A fitted model's guesses (not first-principles results).

amorphous antimony-selenium (37 at.% Sb and 63 at.% Se) by ML-r2SCAN (remark: a learned potential made the glass) => DC dielectric constant 27.9
a-Al15.8Hf12.4Sc9.4O62.5 by ML-r2SCAN (remark: a learned potential made the glass) => DC dielectric constant 15.0
amorphous Si45Al40Co15 oxide by ML-r2SCAN (remark: a learned potential made the glass) => DC dielectric constant 6.16
amorphous Si68Na18B14 oxide by ML-r2SCAN (remark: a learned potential made the glass) => DC dielectric constant 4.65
a-Al24.2Ta13.1O50.2N12.5 by ML-r2SCAN (remark: a learned potential made the glass) => DC dielectric constant 13.1
a-Ta15.9Nb7.6Zr3.5Hf2.4O70.6 by ML-r2SCAN (remark: a learned potential made the glass) => DC dielectric constant 19.9
a-Zr28.8La5.5O65.8 by ML-r2SCAN (remark: a learned potential made the glass) => DC dielectric constant 24.3
amorphous Ge16Sn3S53Se28 by ML-r2SCAN (remark: a learned potential made the glass) => DC dielectric constant 6.38
a-Zr14.7Ge10.1Ta4.6Te3.3O67.4 by ML-r2SCAN (remark: a learned potential made the glass) => DC dielectric constant 15.5
a-Bi29.9Ti8.4O61.7 by ML-r2SCAN (remark: a learned potential made the glass) => DC dielectric constant 28.2
amorphous Zr30Sn26W24In20 oxide by ML-r2SCAN (remark: a learned potential made the glass) => DC dielectric constant 16.2
amorphous Hf59Y27Nb14 oxide by ML-r2SCAN (remark: a learned potential made the glass) => DC dielectric constant 20.2